Machine-learning estimates, not calculations

crystal  space group  case  functional  remark  result
beta-Ga2O3  C2/m  Mo on Ga's site next to Mo on Ga's site  ML-estimated HSE06  shallow levels aren't counted  trap level Et − Ev (4+/3+) 1.51 eV
alpha-quartz SiO2  P3221  Lu on Si's site next to Te on O's site  ML-predicted HSE06  -  binding energy of the complex (positive if bound) for Fermi level in the middle of the gap 0.76 eV
monoclinic hafnium oxide  -  copper–beryllium complex (Cu_{i}–Be_{i})  ML-predicted HSE06  -  binding energy of the complex (positive if bound) for (Be_{i}–Cu_{i}) (q = +4) formed from Be_{i} (q = +2) + Cu_{i} (q = +2) -0.74 eV
SiC  F-43m  Au migration by the interstitial mechanism, 3C, charge -1  ML-predicted r2SCAN  -  migration barrier 1.34 eV
hexagonal gallium nitride  -  chromium–tantalum complex (Cr_{i}–Ta_{Ga})  surrogate HSE06  -  binding energy of the complex (positive if bound) for (Ta_{Ga}–Cr_{i}) (q = +2) formed from Ta_{Ga} (q = +1) + Cr_{i} (q = +1) 0.48 eV
ZrO2  P21/c  N migration by the interstitial mechanism, monoclinic, charge +5  estimated HSE06  -  migration barrier 1.73 eV
h-BN  P63/mmc  Hf on B's site next to a vacancy of B  ML-HSE06  -  binding energy of the complex (positive if bound) for (Hf_{B}–V_{B}) (q = +1) formed from Hf_{B} (q = +1) + V_{B} (q = 0) 3.23 eV
diamond cubic silicon  -  sodium–antimony complex (Na_{i}–Sb_{Si})  estimated HSE06  shallow levels aren't counted  trap level Et − Ev (2+/0) 0.98 eV
wurtzite aluminum nitride  -  nickel–yttrium complex (Ni_{i}–Y_{Al})  ML-estimated HSE06  shallow levels aren't counted  trap depth Ec − Et (0/−) 0.26 eV